Compound	Space group	Case	Theory	Migration energy ΔE_m [eV]
Mo3SnN	Pm-3m	N migration by the interstitial mechanism, path: the easiest	ML-r²SCAN on a learned potential's paths	1.33
Be2CuO3	No. 71	migration of the beryllium vacancy, ion charge: 2, path: the easiest	ML-HSE06 on a learned potential's paths	1.09
copper(II) fluorosulfate (CuS2O6F2)	No. 2	migration of the copper vacancy, ion charge: 2, path: the easiest	ML-r²SCAN on a learned potential's paths	1.35
Fr2As2(SeO3)3F2	No. 148	migration of the francium vacancy, ion charge: 1, path: the easiest	ML-r²SCAN on a learned potential's paths	0.72
A15 V3Al	-	migration of the vanadium vacancy, path: the easiest	ML-r²SCAN on a learned potential's paths	0.54
LiZn6AlO8	No. 31	migration of the oxygen vacancy, ion charge: -2, path: the easiest	ML-r²SCAN on a learned potential's paths	1.45
Ga3Ge	P-4m2	Ga migration by the interstitial mechanism, path: the easiest	ML-r²SCAN on a learned potential's paths	0.24
CsRb3U2O8	No. 146	interstitial rubidium diffusion, ion charge: 1, path: the easiest	ML-r²SCAN on a learned potential's paths	0.28
BeGa2O4	Fd-3m	O migration by the vacancy mechanism, charge: -2, path: the easiest	ML-r²SCAN on a learned potential's paths	1.30
LiGe3Te3AsS2	No. 2	interstitial arsenic diffusion, path: the easiest	ML-r²SCAN+rVV10 on a learned potential's paths	0.48
γ-nickel	-	interstitial nickel diffusion, path: the easiest	ML-r²SCAN on a learned potential's paths	0.13
Hg3CdTe4	No. 215	interstitial cadmium diffusion, ion charge: 2, path: the easiest	ML-HSE06 on a learned potential's paths	0.59
La4CrTiRu2O12	No. 14	interstitial ruthenium diffusion, ion charge: 2, path: the easiest	ML-r²SCAN on a learned potential's paths	0.78
BaYCuTe3	Cmcm	Cu migration by the vacancy mechanism, charge: 1, path: the easiest	ML-HSE06 on a learned potential's paths	1.40
BaCuScTe2S	No. 63	migration of the copper vacancy, ion charge: 1, path: the easiest	ML-HSE06 on a learned potential's paths	0.99
Y3CuGeSe7	No. 173	migration of the copper vacancy, ion charge: 1, path: the easiest	ML-r²SCAN+rVV10 on a learned potential's paths	0.62
Gd3Zr3VZn9O22	No. 8	migration of the gadolinium vacancy, ion charge: 3, path: the easiest	ML-HSE06 on a learned potential's paths	2.48
MgCdSe2	No. 160	interstitial magnesium diffusion, ion charge: 2, path: the easiest	ML-HSE06 on a learned potential's paths	0.84
MoO2	P42/mnm	O migration by the vacancy mechanism, path: the easiest	ML-r²SCAN+U on a learned potential's paths	1.21
Cd2OSe	No. 122	interstitial cadmium diffusion, ion charge: 2, path: the easiest	ML-r²SCAN on a learned potential's paths	0.29
TaNb2Au2	No. 191	migration of the niobium vacancy, path: the easiest	ML-r²SCAN on a learned potential's paths	1.55
BaSrSn2Se3S	No. 4	migration of the strontium vacancy, ion charge: 1, path: the easiest	ML-r²SCAN on a learned potential's paths	1.22
ZnS	P63mc	S migration by the vacancy mechanism, charge: -2, path: the easiest	ML-r²SCAN on a learned potential's paths	1.69
LaScPS	No. 160	migration of the sulfur vacancy, path: the easiest	ML-r²SCAN+rVV10 on a learned potential's paths	2.93
BeZnSe2	R3m	Zn migration by the interstitial mechanism, charge: 2, path: the easiest	ML-r²SCAN+rVV10 on a learned potential's paths	0.40
TlZnAsO4	No. 4	interstitial zinc diffusion, ion charge: 2, path: the easiest	ML-r²SCAN on a learned potential's paths	0.46
Ca8V6HgO25	No. 3	migration of the calcium vacancy, ion charge: 2, path: the easiest	ML-HSE06 on a learned potential's paths	1.11
Pt2HfSb	P63/mmc	Pt migration by the interstitial mechanism, path: the easiest	ML-r²SCAN on a learned potential's paths	1.00
iron diphosphide (FeP2)	No. 15	migration of the phosphorus vacancy, path: the easiest	ML-r²SCAN on a learned potential's paths	1.22
SrTiAsO	No. 186	interstitial oxygen diffusion, path: the easiest	ML-r²SCAN on a learned potential's paths	0.79
C6H8MnO4	No. 15	migration of the oxygen vacancy, ion charge: -2, path: the easiest	ML-r²SCAN on a learned potential's paths	1.17
Sr3In2N4	No. 15	migration of the nitrogen vacancy, ion charge: -3, path: the easiest	ML-HSE06 on a learned potential's paths	1.18